Surrogate-model predictions

Within surrogate HSE06, cadmium replacing zirconium neighboring fluorine replacing oxygen in ordered Hf$_{0.5}$Zr$_{0.5}$O$_2$ (space group Pc, #7) (chemically ordered alloy) (remark: shallow levels aren't counted) is found to have an E(+/0) - E$_{VBM}$ of 0.88 eV.
Boron replacing hafnium neighboring scandium replacing hafnium in monoclinic hafnia (space group P2$_1$/c, #14) was studied in estimated HSE06 (remark: shallow levels aren't counted), where its E(+/0) - E$_{VBM}$ equals 0.67 eV.
Boron replacing beryllium neighboring calcium replacing beryllium in wurtzite beryllia was studied in ML-HSE06 (remark: shallow levels aren't counted), where its E(2+/+) - E$_{VBM}$ equals 0.05 eV.
Within ML-predicted HSE06, phosphorus replacing nitrogen neighboring an oxygen interstitial defect in wurtzite aluminum nitride (remark: shallow levels aren't counted) is found to have an E(4+/3+) - E$_{VBM}$ of 0.44 eV.